# Output of a DFT surrogate for possibly hypothetical materials (not first-principles results)

Task: estimate the ML-r2SCAN+rVV10 result for C8H4CuO4NiS4 (P42/mmc).
Answer: vibrational Helmholtz energy A_vib at 600 K 56 meV/atom

Task: estimate the ML-r2SCAN+U+rVV10 result for Br7CsF18Mo5Na9 (Pmna).
Answer: vibrational Helmholtz energy A_vib at 600 K -133 meV/atom

Q: What does ML-DFT-r2SCAN give for HgO6Sn2Sr (Pmc21)?
A: The vibrational Helmholtz energy A_vib at 600 K is -77 meV/atom.

Task: estimate the ML-DFT-r2SCAN result for NbSn (I4/mmm).
Answer: vibrational Helmholtz energy A_vib at 600 K -175 meV/atom

Q: What does ML-r2SCAN+rVV10 give for AuF6Fe (P21/c)?
A: The vibrational Helmholtz energy A_vib at 600 K is -93 meV/atom.

Q: What does ML-r2SCAN+U give for Li2CoBr4 (Pnma)?
A: The vibrational Helmholtz energy A_vib at 600 K is -198 meV/atom.

Q: What does ML-r2SCAN+rVV10 give for ordered ZnSi0.5Ge0.5WN4 (P4122)?
A: The vibrational Helmholtz energy A_vib at 600 K is -14 meV/atom.

Task: estimate the ML-r2SCAN+rVV10 result for Br6KScSr (P-421c).
Answer: vibrational Helmholtz energy A_vib at 600 K -234 meV/atom

Task: estimate the ML-r2SCAN+rVV10 result for F7Ga3Se (P3m1).
Answer: vibrational Helmholtz energy A_vib at 600 K -90 meV/atom

Q: What does ML-DFT-r2SCAN give for FePTc (Pnma)?
A: The vibrational Helmholtz energy A_vib at 600 K is -77 meV/atom.

Q: What does ML-DFT-r2SCAN give for Ba3CeO12Y2Zr2 (P-3m1)?
A: The vibrational Helmholtz energy A_vib at 600 K is -93 meV/atom.

Q: What does ML-r2SCAN+U give for FeHfO6Ta (P42nm)?
A: The vibrational Helmholtz energy A_vib at 600 K is -46 meV/atom.

Q: What does ML-r2SCAN+U give for La2Nb4Al3Mo6O29 (Cm)?
A: The vibrational Helmholtz energy A_vib at 600 K is -28 meV/atom.

Task: estimate the ML-r2SCAN+U result for Mg2Mn2O5V (Immm).
Answer: vibrational Helmholtz energy A_vib at 600 K -41 meV/atom

Task: estimate the ML-DFT-r2SCAN result for ZrW2 (Fd-3m).
Answer: vibrational Helmholtz energy A_vib at 600 K -153 meV/atom

Q: What does ML-r2SCAN+rVV10 give for In2S9Sc4 (P-3c1)?
A: The vibrational Helmholtz energy A_vib at 600 K is -123 meV/atom.

Q: What does ML-DFT-r2SCAN give for O5SrTi2 (C2/m)?
A: The vibrational Helmholtz energy A_vib at 600 K is -49 meV/atom.

Q: What does ML-r2SCAN+U give for K2CoCl4 (Pnma)?
A: The vibrational Helmholtz energy A_vib at 600 K is -206 meV/atom.

Q: What does ML-r2SCAN+rVV10 give for Bi3FO2S2 (I4mm)?
A: The vibrational Helmholtz energy A_vib at 600 K is -151 meV/atom.

Q: What does ML-DFT-r2SCAN give for Bi2CuSe4 (I4cm)?
A: The vibrational Helmholtz energy A_vib at 600 K is -231 meV/atom.

Task: estimate the ML-r2SCAN+rVV10 result for AgBaTe3Y (Cmcm).
Answer: vibrational Helmholtz energy A_vib at 600 K -242 meV/atom

Task: estimate the ML-r2SCAN+rVV10 result for I4NbORb (C2).
Answer: vibrational Helmholtz energy A_vib at 600 K -224 meV/atom

Q: What does ML-DFT-r2SCAN give for Ba6Ga2Zn (Immm)?
A: The vibrational Helmholtz energy A_vib at 600 K is -291 meV/atom.

Task: estimate the ML-r2SCAN+rVV10 result for Sr2SeS (R-3m).
Answer: vibrational Helmholtz energy A_vib at 600 K -179 meV/atom